Machine-learning estimates, not calculations

Calculations on Pt(001) on WSi2(110) (molybdenum disilicide structure) with ML-predicted r2SCAN+rVV10 (remark: this method has passed no lab check, and failed one on pairs that react) yield a W_sep of 4.81 J m⁻².